1. Ba4Lu11Sn6W2O14 (space group R-3m, rhombohedral): ML-r²SCAN lattice vibrational free energy at 298 K -10 meV atom⁻¹
2. Ac2CuO2Cl (space group R-3m): ML-r²SCAN lattice vibrational free energy at 298 K -19 meV atom⁻¹
3. CaLaIn3O7 (space group Cmme, orthorhombic): ML-r²SCAN lattice vibrational free energy at 298 K 22 meV atom⁻¹
4. Na2CN2 (space group I4/mmm, tetragonal): ML-r²SCAN lattice vibrational free energy at 298 K 55 meV atom⁻¹
5. Ca2CoF6 (space group C2/m): ML-r2SCAN+U lattice vibrational free energy at 298 K 12 meV atom⁻¹
6. Na6PtO12 (space group R-3, rhombohedral): ML-r²SCAN lattice vibrational free energy at 298 K 29 meV atom⁻¹
7. Li5PSe4F2 (space group Pna21): ML-r²SCAN lattice vibrational free energy at 298 K 3 meV atom⁻¹
8. Zn2Ag2Bi4SbPd24 (space group C2/m): ML-r²SCAN lattice vibrational free energy at 298 K -47 meV atom⁻¹
9. NdSe (space group Fm-3m, cubic): ML-r2SCAN+rVV10 lattice vibrational free energy at 298 K -47 meV atom⁻¹
10. Mg32Mn3Co2O40 (space group C2/m, monoclinic): ML-r2SCAN+U lattice vibrational free energy at 298 K 58 meV atom⁻¹
11. SrCa6V8Bi6O36 (space group Pnnm, orthorhombic): ML-r²SCAN lattice vibrational free energy at 298 K 33 meV atom⁻¹
12. La2LuGaO6 (space group P21/c, monoclinic): ML-r²SCAN lattice vibrational free energy at 298 K 20 meV atom⁻¹
13. Ba4ScAg2O12 (space group R-3m): ML-r²SCAN lattice vibrational free energy at 298 K 12 meV atom⁻¹
14. ScP3O9 (space group Cc, monoclinic): ML-r²SCAN lattice vibrational free energy at 298 K 78 meV atom⁻¹
15. Mg4Te3Se (space group P-43m): ML-r2SCAN+rVV10 lattice vibrational free energy at 298 K -30 meV atom⁻¹
16. BaSrAuAs (space group F-43m): ML-r2SCAN+rVV10 lattice vibrational free energy at 298 K -77 meV atom⁻¹
17. La3ZrN4F (space group P4/ncc, tetragonal): ML-r²SCAN lattice vibrational free energy at 298 K 11 meV atom⁻¹
18. K6CuTi2O8 (space group P-1, triclinic): ML-r²SCAN lattice vibrational free energy at 298 K 11 meV atom⁻¹
19. Ba2PtC2 (space group P31m, trigonal): ML-r²SCAN lattice vibrational free energy at 298 K -10 meV atom⁻¹
20. NdScO3 (space group Pnma): ML-r²SCAN lattice vibrational free energy at 298 K 32 meV atom⁻¹
21. PdUO4 (space group Imma, orthorhombic): ML-r2SCAN+U lattice vibrational free energy at 298 K 29 meV atom⁻¹
22. CrTa3S6 (space group P-1, triclinic): ML-r²SCAN lattice vibrational free energy at 298 K 7 meV atom⁻¹
23. TlSe (space group P-6m2, hexagonal): ML-r²SCAN lattice vibrational free energy at 298 K -84 meV atom⁻¹
24. RaAs4Sb2O12 (space group I41/a, tetragonal): ML-r²SCAN lattice vibrational free energy at 298 K 28 meV atom⁻¹
25. Ni3W2Si3O12 (space group Ia-3d): ML-r2SCAN+U lattice vibrational free energy at 298 K 57 meV atom⁻¹
26. Zn2CrFeNi2O8 (space group C2): ML-r2SCAN+U lattice vibrational free energy at 298 K 45 meV atom⁻¹
27. NaMnFeO4 (space group P-1, triclinic): ML-r2SCAN+U lattice vibrational free energy at 298 K 47 meV atom⁻¹
28. Sn3VO5 (space group P4mm, tetragonal): ML-r2SCAN+U lattice vibrational free energy at 298 K 17 meV atom⁻¹
29. NiGa2S4 (space group Imma, orthorhombic): ML-r²SCAN lattice vibrational free energy at 298 K 4 meV atom⁻¹
30. InGaWO6 (space group P-31c, trigonal): ML-r²SCAN lattice vibrational free energy at 298 K 44 meV atom⁻¹
31. Ba7Nb(GeO3)6 (space group R-3, rhombohedral): ML-r²SCAN lattice vibrational free energy at 298 K 13 meV atom⁻¹
32. Ge5As4P25 (space group P-1): ML-r2SCAN+rVV10 lattice vibrational free energy at 298 K 9 meV atom⁻¹